# Approximate values from a learned model (not simulated directly)

Task: estimate the ML-r2SCAN result for ordered Sr0.5Ca0.5SO4 (P21/c) (T = 300 K).
Answer: median heat-carrier speed 2.6 km s⁻¹

Q: What does ML-r2SCAN give for Mg6Zn5Au (Cmmm)?
A: The interband contribution to ε2 at 0.75 eV is 83.

Task: estimate the ML-r2SCAN+rVV10 result for CrAs2S7 (C2).
Answer: specific heat capacity at constant volume cV (T = 298 K) 0.51 J g⁻¹ K⁻¹

Task: estimate the ML-r2SCAN result for Nb2Cd3Ga15As3 (P4/mmm).
Answer: minimum Drude plasma frequency over polarization directions 3.1 eV

Task: estimate the ML-r2SCAN result for SrCr2Co4S8 (R3).
Answer: energetic preference for ferromagnetism over the lowest-lying alternative ordering -79 meV per magnetic atom

Task: estimate the ML-r2SCAN result for Mg4PdAu5 (P4/mmm).
Answer: localized surface plasmon resonance quality factor −ε1/ε2 at 633 nm 1.4

Q: What does ML-r2SCAN give for Ca2Au4GaSn (R-3m)?
A: The modulus of elasticity in tension is 37 GPa.

Task: estimate the ML-r2SCAN+U result for Sr3LaNi2O8 (Amm2).
Answer: elastic stiffness constant C44 76 GPa

Q: What does ML-r2SCAN give for Cu2BeGeAu4 (I-42m)?
A: The B/G is 5.7.

Task: estimate the ML-r2SCAN result for CrRh2Au (P-3m1).
Answer: average volume per atom 15 Å3/atom

Task: estimate the ML-HSE06 with spin–orbit coupling result for the GaSb–In0.5Al0.25Ga0.25As heterointerface, (001) orientation, at the in-plane lattice constant of GaSb.
Answer: predicted band gap of GaSb 0.6 eV

Q: What does ML-r2SCAN give for MgInON (Pca21)?
A: The F_vib(298 K) is 41 meV/atom.